Estimates, from a fitted model

ML-estimated Debye temperature Θ_D [kelvin]:
YCu$_4$P is 341
Al$_5$Sn$_2$ is 302
Ni$_{0.9}$Si$_{0.1}$ is 452
InPt is 234
ZnZrFe$_2$Sb$_2$ is 303
RhSi$_3$Zr (Cmmm, No. 65) is 467
TiAsRu (P-62m, No. 189) is 339
GdYTiV is 224
CdCo$_2$Mo$_6$Ir$_{10}$ is 372
La$_2$Re$_3$B$_5$ is 365
BaCd$_2$Co$_2$ is 182
K$_9$Fe$_3$As$_5$ is 190
LaPt1.6Si0.4 is 209
Y$_3$Ge$_4$BPd$_2$Rh is 316
SmGe2Rh2 is 318
Fe2.4816Al0.1584GeTe2 is 231
HfAl$_{1.41}$Cu$_{0.59}$ is 407
BaSm2NiS5 is 274
InSi is 259
Gd$_{3.4}$CoMg$_{1.6}$ is 199
CeSb2Pd2 is 200
Yb$_4$TaZn$_2$Ge$_6$Pt$_2$ is 245
AlSe$_3$Si is 229
MgSnAs$_2$ is 265
CsPF6 is 175
Cu5Te3 is 215
Ga$_{0.9}$Sn$_{0.1}$Pd (P2$_1$3, No. 198) is 301
Sc$_{0.29}$Nb$_{0.71}$Fe$_2$ (P6$_3$/mmc, No. 194) is 445
Sc$_3$Ho$_2$Ag$_5$Ge$_5$ is 334
YbSb12Os4 is 254
TiCoAl is 499
ZnAgAs (F-43m, No. 216) is 224